Estimated by a model fitted to DFT

formula & space group & system & theory & migration barrier [eV] \\
\hline
ZnO & P63mc & Mo migration by the interstitial mechanism, wurtzite, charge +6 & estimated DFT-r2SCAN & 1.75 \\
cadmium telluride (CdTe) & - & interstitial manganese (Mn$_\text{i}$) diffusion, 3+ charge state & ML-predicted DFT-r2SCAN & 0.71 \\
Si & Fd-3m & As migration by the interstitial mechanism, diamond-cubic, charge +3 & ML-predicted DFT-r2SCAN & 1.38 \\
magnesium oxide (MgO) & - & interstitial nitrogen (N$_\text{i}$) diffusion, neutral charge state & surrogate DFT-HSE06 & 1.72 \\
fluorite-type calcium fluoride & - & interstitial vanadium diffusion, neutral charge state & ML-predicted DFT-HSE06 & 1.37 \\
SiC & F-43m & As migration by the vacancy mechanism, 3C, on C's site, paired with a vacancy of C, charge +3 & ML-DFT-r2SCAN & 6.53 \\
ZrSiO4 & I41/amd & C migration by the vacancy mechanism, zircon-type, on O's site, paired with a vacancy of O, charge -2 & estimated DFT-r2SCAN & 3.92 \\
bixbyite indium(III) oxide & - & diffusion of the C$_\text{O}$-V$_\text{O}$ complex, neutral charge state & ML-estimated DFT-HSE06 & 1.96 \\
rhombohedral LAO & - & interstitial iron (Fe$_\text{i}$) diffusion, 3+ charge state & surrogate DFT-r2SCAN & 1.9 \\
AlAs & F-43m & N migration by the interstitial mechanism, zinc-blende, charge +1 & ML-DFT-r2SCAN & 1.47 \\
Si2N2O & Cmc21 & Ta migration by the interstitial mechanism, orthorhombic, charge +1 & ML-DFT-r2SCAN & 0.9 \\
α-quartz germania & - & interstitial nitrogen (N$_\text{i}$) diffusion, 1+ charge state & surrogate DFT-HSE06 & 1.57 \\
orthorhombic yttrium fluoride & - & interstitial bromine (Br$_\text{i}$) diffusion, 3+ charge state & ML-DFT-r2SCAN & 1.52 \\
C & Fd-3m & B migration by the interstitial mechanism, diamond-cubic, charge 0 & estimated DFT-r2SCAN & 1.43 \\
ZnTe & F-43m & Bi migration by the interstitial mechanism, zinc-blende, charge +2 & ML-estimated DFT-r2SCAN & 1.14 \\
zincblende zinc sulphide & - & interstitial copper (Cu$_\text{i}$) diffusion, 2+ charge state & estimated DFT-r2SCAN & 0.49 \\